- Tl2Ni(H2Se2O7)2·2H2O (P-1): ML-r2SCAN+U+rVV10 hole eff. mass 6.9 m0
- monoclinic TlRh₃O₆ (C2/m): ML-r2SCAN+rVV10 hole eff. mass 2.55 m0